Learned estimates of DFT results (not calculations)

With ML-r²SCAN+rVV10, we obtain for 2L-SnGe₂S₆ (remark: this method failed a lab check) a work of separation of 0.254 J/m².
With ML-r²SCAN, we obtain for the Ni₃Al/a-HfO₂ interface (remark: a learned potential made the glass; this method failed a lab check) an effective work function of 4.09 eV.
With ML-r²SCAN+rVV10, we obtain for Mo₃S₄Se₄Sn (space group P6̄m2) a shear modulus of 29.3 GPa.
With ML-r²SCAN+rVV10 with HSE06 band edges, we obtain for the cubic NaCl(110)/tetragonal SnO(001) interface a valence offset (film less substrate) of -3.39 eV.